Machine-learning estimates, not calculations

Q: What does ML-r2SCAN+rVV10 give for cubic TlBr(110)/monoclinic Ta2O5(110)?
A: The work of separation is 0.67 J/m².

Q: What does ML-r2SCAN+rVV10 give for Fm-3m Li2S(110) on Fm-3m Li2Te(111)?
A: The work of separation is 0.56 J/m².

Q: What does ML-r2SCAN+rVV10 give for face-centered cubic Ni(111)/rhombohedral double perovskite Ba2BiSbO6(0001) (remark: this method failed a lab check: work of separation)?
A: The work of separation is 0.72 J/m².

Q: What does ML-r2SCAN+rVV10 give for P4/nmm CuMnAs(100) on Pnnm OsSb2(110) (remark: this method failed a lab check: work of separation)?
A: The work of separation is 1.38 J/m².

Q: What does ML-r2SCAN+rVV10 give for Pbam Ru5Si3(100) on Pna21 ZnCl2(110) (remark: this method failed a lab check: work of separation)?
A: The work of separation is 1.15 J/m².

Task: estimate the ML-r2SCAN+rVV10 result for hexagonal Zr(10-10)/cubic Laves phase MgCu2(100).
Answer: work of separation 3.36 J/m²

Task: estimate the ML-r2SCAN+rVV10 result for TaN-terminated TaN(0001) (ε-TaN structure) with a Ni(111) overlayer (remark: this method has passed no lab check, and failed one on pairs that react).
Answer: work of separation 2.8 J/m²

Q: What does ML-r2SCAN+rVV10 give for CuAu-I-type MnPt(001)/tetragonal BaMoO4(001) (remark: this method failed a lab check: work of separation)?
A: The work of separation is 1.21 J/m².

Task: estimate the ML-r2SCAN+rVV10 result for I-42d ZnSnSb2(110) on P-4m2 InGaSb2(100) [zincblende (110)].
Answer: work of separation 1.29 J/m²

Q: What does ML-r2SCAN+rVV10 give for Pnma YAlO3(001) on Pnma GeS(001)?
A: The work of separation is 0.55 J/m².

Task: estimate the ML-r2SCAN+rVV10 result for A15 Nb3Au(111)/cubic LaN(100) (remark: this method failed a lab check: work of separation).
Answer: work of separation 2.71 J/m²

Task: estimate the ML-r2SCAN+rVV10 result for orthorhombic TaNi3(001)/β-Mg2Si(110) (remark: this method failed a lab check: work of separation).
Answer: work of separation 2.95 J/m²

Q: What does ML-r2SCAN+rVV10 give for Pb(111) on WB(110) (α-MoB structure) (remark: this method has passed no lab check, and failed one on pairs that react)?
A: The work of separation is 1.53 J/m².

Task: estimate the ML-r2SCAN+rVV10 result for bct In(110)/orthorhombic SiSe2(010) (remark: this method failed a lab check: work of separation).
Answer: work of separation 0.25 J/m²

Task: estimate the ML-r2SCAN+rVV10 result for tetragonal CoGa3(111)/cubic PbSe(111) (remark: this method failed a lab check: work of separation).
Answer: work of separation 0.93 J/m²

Q: What does ML-r2SCAN+rVV10 give for orthorhombic PtSi(011)/defect chalcopyrite ZnAl2Se4(100) (remark: this method failed a lab check: work of separation)?
A: The work of separation is 0.71 J/m².

Q: What does ML-r2SCAN+rVV10 give for CsCl-type ErMg(111)/L12 ScRh3(100)?
A: The work of separation is 4.2 J/m².

Task: estimate the ML-r2SCAN+rVV10 result for orthorhombic Hf3AlN(001)/hexagonal K3As(0001) (remark: this method failed a lab check: work of separation).
Answer: work of separation 1.24 J/m²

Task: estimate the ML-r2SCAN+rVV10 result for tetragonal Ca4As2O(101)/MoSi2-type OsAl2(110).
Answer: work of separation 1.64 J/m²

Task: estimate the ML-r2SCAN+rVV10 result for rhombohedral Bi(01-12)/CsCl-type TiRe(100).
Answer: work of separation 2.59 J/m²

Q: What does ML-r2SCAN+rVV10 give for Pnnm CrB4(001) on P63/mmc Mg(10-10)?
A: The work of separation is 2.49 J/m².

Task: estimate the ML-r2SCAN+rVV10 result for P41212 TeO2(100) on Cmce FeSi2(010).
Answer: work of separation 1.22 J/m²

Q: What does ML-r2SCAN+rVV10 give for tetragonal TlInSe2(110)/cubic SiGe(110)?
A: The work of separation is 1.43 J/m².

Task: estimate the ML-r2SCAN+rVV10 result for hexagonal Sr(10-11)/trigonal MgAl2C2(10-11) (remark: this method failed a lab check: work of separation).
Answer: work of separation 0.98 J/m²